Estimates only: a machine-learned model predicted what each named method would give, and no value below is a calculation or measurement. Some random noise has been added.

The ML-estimated HSE06 value of the binding energy (drop in energy from two distant neutral defects to one neutral pair) for substitutional P on the Hf site as a nearest neighbour of a single Hf vacancy in HfO2 (Pca21) is 5.23 eV.
Going by ML-estimated r2SCAN, the segregation energy for substitutional C on the Si site at an interface site in the Rh2Sb/Si(001) stack (remark: an idealized interface) should be -1.1 eV.
The table lists the ML-estimated HSE06 pair binding strength (energy by which the neutral pair lies below its separate neutral constituents) for the 1NN complex of the Si_O substitutional defect with interstitial Au in BeO (P63mc) as 2.42 eV.
ML-estimated HSE06 neutral-pair binding energy (positive when the pair is more stable than its separate neutral parts) for the Te_O substitutional defect next to H substituting for O in θ-Al2O3: 0.1 eV.
We consider germanium containing a single Ag atom replacing Ge and one Mn atom in place of a host Ge atom as nearest neighbours, for which the ML-estimated HSE06 neutral-pair binding energy is about 0.4 eV.
This section concerns the nearest-neighbour configuration of a single Ag interstitial and one H atom in place of a host O atom in wurtzite ZnO, whose neutral-state binding energy in ML-estimated HSE06 is 2.0 eV.
For the neutral-interstitial binding energy of the defect in Si (Fd-3m) made by adding the Au interstitial to a vacant site bordered by two Ga in substitutional positions, ML-estimated HSE06 yields about 4.6 eV.
For the CuAu(101)/Si-ended La2SiO5(010) (X1 oxyorthosilicate structure) stack with 3.2e14 Zr atoms per square centimetre between the layers (remark: not checked against measurements), the relaxed work of separation (cost per unit area of detaching the film, with the impurity on the more favourable face) at the ML-estimated r2SCAN level of theory is 1.15 J/m².
ML-estimated HSE06 predicts the binding energy (separated minus paired, all defects neutral) for a complex of the Sc_i defect and the Cd-on-Si substitution at nearest-neighbour separation in Si (Fd-3m) to be about 2.3 eV.
With exchange and correlation described by ML-estimated HSE06, the neutral complex binding energy for the W-on-Si substitution and the Cu interstitial on neighbouring sites in SiGe, ordered as zinc blende (the real alloy is random) is 1.30 eV.
Based on ML-estimated r2SCAN, the best-site segregation energy (interface minus semiconductor interior) for the Co interstitial where YGa6 meets SiGe(110) (remark: an idealized interface) is estimated at about -1.5 eV.
If you need the neutral complex binding energy for a complex of a vacancy left by a missing La atom and Zn at a site normally held by Al at nearest-neighbour separation in rhombohedral LaAlO3, ML-estimated HSE06 gives about -0.90 eV.
Applied to the C_N substitutional defect adjacent to the Pd interstitial in bulk hexagonal BN, ML-estimated HSE06 gives the association energy (energy released on pairing, with all species neutral) as about 3.9 eV.
Our ML-estimated HSE06 estimate of the neutral binding energy (referenced to the two isolated neutral defects, positive if pairing is favoured) for interstitial Cr paired with one Na atom in an interstitial position at nearest-neighbour distance in SnO (P4/nmm) is 0.94 eV.
ML-estimated r2SCAN predicts the work of separation for the NiAl(110)-on-VSi-ended V3Si(001) (A15 structure) interface carrying 12.2 atoms/nm² of Si (remark: not checked against measurements) to be 2.5 J/m2.
ML-estimated HSE06 puts the trap binding energy (last interstitial only, all species neutral, positive if trapped) for an extra vanadium atom between lattice sites held at a vacant site bordered by three In in substitutional positions in Ge (Fd-3m) at about 2.2 eV.
According to ML-estimated HSE06, the pairwise binding energy for an extra W atom between lattice sites and a single Ni atom replacing Ti in adjacent positions in the anatase TiO2 lattice (remark: all defects neutral) equals 4.2 eV.
Modelling an extra Au atom between lattice sites in the first coordination shell of Mo at an interstitial site in germanium with ML-estimated HSE06, one finds that the binding energy (cost of moving the two defects far apart, all species neutral) is about 1.1 eV.
